Estimated by a model fitted to DFT

Task: estimate the ML-r2SCAN+rVV10 result for the Re (0001)/TiAl-terminated Ti3AlC (001) (antiperovskite structure) interface (remark: this method has passed no lab check, and failed one on pairs that react).
Answer: work of separation 4 J m⁻²

Q: What does ML-r2SCAN+rVV10 give for LuS (100)/Pm (0001)?
A: The work of separation is 1.6 J m⁻².

Q: What does ML-r2SCAN+rVV10 give for Pb (111)/Pt (111)?
A: The work of separation is 2.9 J m⁻².

Task: estimate the ML-r2SCAN+rVV10 result for Mn5Ge3 (10-10)/Cu2SiS3 (010) (remark: this method failed a lab check: work of separation).
Answer: work of separation 1.3 J m⁻²

Q: What does ML-r2SCAN+rVV10 give for V8N (100)/Zr5Al3C (0001)?
A: The work of separation is 4.1 J m⁻².

Q: What does ML-r2SCAN+rVV10 give for LaGa2 (10-11)/NiSi (001)?
A: The work of separation is 2.3 J m⁻².

Task: estimate the ML-r2SCAN+rVV10 result for Ir (110)/Tl2PtCl6 (110) (remark: this method failed a lab check: work of separation).
Answer: work of separation 1.6 J m⁻²

Task: estimate the ML-r2SCAN+rVV10 result for Ho (0001)/TaN (10-10) [P-6m2].
Answer: work of separation 3.4 J m⁻²

Q: What does ML-r2SCAN+rVV10 give for Pm-3n Nb3Ge(100) on Pm-3m ZrRu(100)?
A: The work of separation is 5.1 J m⁻².

Task: estimate the ML-r2SCAN+rVV10 result for Co2MnGa (110)/Rb2PbCl6 (110) (remark: this method failed a lab check: work of separation).
Answer: work of separation 1.6 J m⁻²

Task: estimate the ML-r2SCAN+rVV10 result for LuRh2 (100)/MgAg (100).
Answer: work of separation 2.9 J m⁻²

Task: estimate the ML-r2SCAN+rVV10 result for Zr2InN (0001)/Rh2P (100).
Answer: work of separation 5.8 J m⁻²